ML estimates for possibly hypothetical materials.

We ran ML-DFT (r2SCAN) on LiNi<sub>14</sub>FeTh<sub>16</sub>N<sub>32</sub> (I4) and found that its formation energy is -1.13 eV/atom. We ran ML-HSE06+SOC on Hg0.6875Cd0.0625Mg0.25S0.6875Te0.3125/Hg0.4375Zn0.5625S0.125Te0.875 on ZnTe(110) (remark: this method failed a lab check) and found that its valence band lineup (Hg<sub>0.6875</sub>Cd<sub>0.0625</sub>Mg<sub>0.25</sub>S<sub>0.6875</sub>Te<sub>0.3125</sub> measured from Hg<sub>0.4375</sub>Zn<sub>0.5625</sub>S<sub>0.125</sub>Te<sub>0.875</sub>) is -0.55 eV. When Nb<sub>16</sub>CdMoN<sub>18</sub> (P6<sub>3</sub>/mmc) is calculated with ML-DFT (r2SCAN), the shear modulus is 183 GPa. We ran ML-r2SCAN+rVV10 on orthorhombic PtSi(101) on top of tetragonal Ba<sub>2</sub>ZnN<sub>2</sub>(001) (remark: this method failed a lab check) and found that its work of separation (WoS) is 1.44 J/m2.